Surrogate-model predictions

Task: estimate the surrogate HSE06 result for La on Sc's site next to Zn on Sc's site in cubic Sc2O3 (remark: shallow levels aren't counted).
Answer: +2/+1 level relative to the VBM 0.29 eV

Q: What does ML-HSE06 give for the nearest-neighbour configuration of the Li interstitial and C substituting for Mo in 2H-MoS2 (space group P63/mmc)?
A: The complex binding energy with E_F at mid-gap is 1.2 eV.

Q: What does ML-predicted HSE06 give for Pd substituting for Si paired with a Pd_Si substitution in diamond cubic Si (space group Fd-3m)?
A: The binding energy in the neutral charge state is 1.27 eV.

Task: estimate the ML-predicted HSE06 result for F at an interstitial site and substitutional Mo on the Si site side by side in hafnon, HfSiO4.
Answer: binding energy with the Fermi level at mid-gap 1.09 eV

Q: What does ML-estimated HSE06 give for the O vacancy immediately neighbouring Be at a site normally held by Zr in HfZrO4 (space group Pc) (an ordered alloy) (remark: shallow levels aren't counted)?
A: The ε(-2/-4) above the valence band maximum is 5.47 eV.

Task: estimate the surrogate r2SCAN result for H on the C site paired with a C vacancy in charge state +1 in C (diamond-cubic).
Answer: long-range migration barrier 4.12 eV

Q: What does surrogate r2SCAN give for Mo migration by the interstitial mechanism in ZnSe (space group F-43m) (zinc-blende, charge +1)?
A: The migration energy is 0.91 eV.

Q: What does ML-estimated HSE06 give for Mg in place of one Al atom paired with substitutional Na on the Al sublattice in zinc-blende AlAs?
A: The binding energy for E_F pinned at the conduction band's bottom is -0.71 eV.

Task: estimate the ML-HSE06 result for F at a site normally held by O as a nearest neighbour of Li at an interstitial site in monoclinic HfO2 (space group P21/c).
Answer: binding energy of the neutral pair 0.73 eV

Task: estimate the ML-estimated HSE06 result for the Mg_Al-Cl_i pair in θ-Al2O3 (remark: shallow levels aren't counted).
Answer: +1/0 level below the conduction band minimum 5.84 eV

Task: estimate the ML-predicted HSE06 result for N on the Si site paired with a K atom at an interstitial site in zinc-blende SiGe (space group F-43m) (an ordered alloy).
Answer: energy released by the reaction N_Si(-1) + K_i(+1) → N_Si–K_i(0) 0.98 eV

Q: What does ML-HSE06 give for F_Te bound to a nearest-neighbour Te vacancy, q = +1 in CdTe (zinc-blende)?
A: The migration barrier is 1.72 eV.

Task: estimate the ML-estimated HSE06 result for the complex formed by interstitial vanadium and interstitial potassium in 4H-SiC (space group P6₃mc, No. 186) (remark: shallow levels aren't counted).
Answer: (+/0) CTL below the CBM 0.67 eV

Q: What does estimated HSE06 give for the Zr_Si-H_i complex in Si2N2O (space group Cmc21)?
A: The binding energy (positive if they attract) (between neutral defects) is 0.6 eV.

Task: estimate the estimated r2SCAN result for the +2 state of Si interstitial in bixbyite Y2O3.
Answer: migration enthalpy 2.01 eV

Task: estimate the ML-HSE06 result for Ca substituting for Si immediately neighbouring the N_i defect in α-quartz SiO2.
Answer: binding energy (attraction positive) for Ca_Si(0) + N_i(+1) → Ca_Si–N_i(+1) 3 eV

Q: What does surrogate HSE06 give for F on O's site next to W on Zr's site in monoclinic ZrO2?
A: The binding energy of the pair in charge state +1 is 0.02 eV.

Q: What does ML-predicted HSE06 give for a bromine atom occupying a nitrogen site paired with interstitial manganese in bulk hexagonal BN?
A: The binding energy (positive if they attract) (Fermi level at the conduction band's bottom) is 1.1 eV.

Q: What does surrogate HSE06 give for the 1NN complex of the Na-on-Ca substitution with substitutional Si on the Ca site in fluorite CaF2 (remark: shallow levels aren't counted)?
A: The charge transition level (-1/-2) below the conduction band minimum is 0.64 eV.

Task: estimate the ML-estimated HSE06 result for Zn in place of one W atom beside Si at a W site in bulk 2H-WS2.
Answer: complex binding energy with E_F at the conduction band's bottom -1.56 eV

Task: estimate the estimated HSE06 result for bromine on the nitrogen site paired with a nitrogen atom at an interstitial site in wurtzite GaN.
Answer: binding energy (positive if they attract) (Br_N(+2) + N_i(-1) → Br_N–N_i(+1)) 1.32 eV

Task: estimate the estimated HSE06 result for copper in place of one tin atom next to a V_O vacancy in alpha-SnO (space group P4/nmm) (remark: shallow levels aren't counted).
Answer: E(+1/0) − E_VBM 0.5 eV

Q: What does ML-estimated HSE06 give for interstitial Ga next to interstitial Mn in β-Ga2O3?
A: The association energy for Ga_i(+1) + Mn_i(0) → Ga_i–Mn_i(+1) is 0.56 eV.

Q: What does estimated HSE06 give for a nearest-neighbor pair of substitutional Sn on the Al sublattice and a Li_Al substitution in wurtzite AlN (remark: shallow levels aren't counted)?
A: The E(0/-1) − E_VBM is 1.34 eV.